{"formula": "orthorhombic VNi₃", "sg": "Pmmn", "xc": "ML-DFT (r2SCAN)", "average linear thermal expansion coefficient at 300 K [ppm/K]": 9.8}
{"formula": "monoclinic YS₂", "sg": "C2/m", "xc": "ML-r²SCAN+rVV10", "average linear thermal expansion coefficient at 300 K [ppm/K]": 8.8}
{"formula": "Sr2SiO4", "sg": "I-42d", "xc": "ML-r²SCAN, quasi-harmonic to first order", "mean linear thermal expansion coefficient at 300 K from r2SCAN [ppm/K]": 7.1}
{"formula": "tetragonal Ti₁₀V₂HN₁₃", "sg": "I4̄2d", "xc": "ML-DFT (r2SCAN)", "average linear thermal expansion coefficient at 300 K [ppm/K]": 7.0}
{"formula": "cubic Ga₃Nb₃Y₂", "sg": "Ia3̄d", "xc": "ML-r²SCAN, quasi-harmonic to first order", "mean linear thermal expansion coefficient at 300 K from r2SCAN [ppm/K]": 9.4}
{"formula": "trigonal LiAlSi₂S₆", "sg": "P3̄1c", "xc": "ML-r²SCAN+rVV10, quasi-harmonic to first order", "mean linear thermal expansion coefficient at 300 K from r2SCAN [ppm/K]": 14.8}
{"formula": "InH8C4O7", "sg": "P-1", "xc": "ML-r²SCAN, quasi-harmonic to first order", "mean linear thermal expansion coefficient at 300 K from r2SCAN [ppm/K]": 15.6}
{"formula": "tetragonal CaDy₂Al₂", "sg": "P4mm", "xc": "ML-r²SCAN, quasi-harmonic to first order", "mean linear thermal expansion coefficient at 300 K from r2SCAN [ppm/K]": 12.5}